This document contains no calculations or measurements, only machine-learned estimates of what each named method would give. Some random noise has been added.

For Si occupying one Ga site adjacent to the H-on-As substitution in In0.5Ga0.5As, with In and Ga in alternate (001) planes (the real alloy is mostly random), the neutral-state binding energy at the estimated HSE06 level of theory is 0.72 eV.
The entry for H at an interstitial site and the Cu interstitial side by side in BN (F-43m) records the estimated HSE06 complex binding energy (sum of the two neutral formation energies minus that of the neutral pair) as about 2.44 eV.
The neutral-pair binding energy (positive when the pair is more stable than its separate neutral parts) that estimated HSE06 assigns to the Pd_Cu substitutional defect as a nearest neighbour of the O monovacancy in Cu2O is 0.9 eV.
Estimated HSE06 predicts the pair binding energy for interstitial Pd in the first coordination shell of the Se-on-F substitution in CaF2 (Fm-3m) (remark: all defects neutral) to be 5.89 eV.
This section concerns one Li atom in place of a host Al atom paired with Bi occupying one O site at nearest-neighbour distance in θ-Al2O3, whose binding energy (separated minus paired, all defects neutral) in estimated HSE06 is 5.6 eV.
This section concerns interstitial H and the Li interstitial side by side in C (remark: all defects neutral), whose defect-defect binding energy in estimated HSE06 is 2.58 eV.
The short answer is that the estimated HSE06 binding energy (energy released when two neutral defects form a neutral pair) for MgO with the Al interstitial sitting right next to a single Pt interstitial is 3.71 eV.
Estimated HSE06 puts the neutral-pair binding energy for interstitial Mn with Pd occupying one Sn site as its nearest neighbour in SnO2 at 2.7 eV.
The neutral-state binding energy obtained with estimated HSE06 for a complex of the Au interstitial and N at an interstitial site at nearest-neighbour separation in BN (P63/mmc) is 1.4 eV.
Estimated HSE06 | the first-neighbour pair formed by interstitial Pd and an extra O atom between lattice sites in orthorhombic Si2N2O | neutral complex binding energy | 3.2 eV
Estimated HSE06 puts the complex binding energy (sum of the two neutral formation energies minus that of the neutral pair) for the In_Al substitutional defect next to one In atom in place of a host Al atom in α-Al2O3 at 0.9 eV.
The estimated HSE06 data give the binding energy (separated minus paired, all defects neutral) for As at a site normally held by Ti as a nearest neighbour of a vacancy left by a missing O atom in rutile TiO2 as about 0.6 eV.
The estimated HSE06 prediction for the pair dissociation energy (energy needed to split the neutral pair into isolated neutral defects) of the P_Ti substitutional defect paired with the N_i defect at nearest-neighbour distance in TiO2 (P42/mnm) is 2.9 eV.
In estimated HSE06, the pairwise binding energy associated with the 1NN complex of Br at a site normally held by O with the Mn_Al substitutional defect in α-Al2O3 (remark: all defects neutral) is 2.09 eV.
In estimated HSE06, the neutral-pair binding energy associated with tetragonal SrTiO3 in which a vacancy on the O sublattice has captured a single Zn interstitial is 2.08 eV.
In this work, the neutral-pair binding energy (positive when the pair is more stable than its separate neutral parts) for the nearest-neighbour configuration of B substituting for Zr and a single Hf atom replacing Zr in monoclinic ZrO2 at the estimated HSE06 level is about 0.76 eV.
